Estimates for ideal, clean interfaces

I4/mcm Hf2Si(101) on P-6m2 ZrTe(10-11) by estimated r²SCAN+rVV10 → work of separation 2.65 J/m²
trigonal CaMg2Sb2(0001)/orthorhombic InS(100) by estimated r²SCAN+rVV10 → work of separation 0.46 J/m²
cubic LaSn3(100)/hexagonal ZnO(10-10) by estimated r²SCAN+rVV10 (remark: this method failed a lab check: work of separation) → work of separation 1.6 J/m²
hexagonal Zn(0001)/hexagonal BeO(0001)A by estimated r²SCAN+rVV10 (remark: this method failed a lab check: work of separation) → work of separation 1.31 J/m²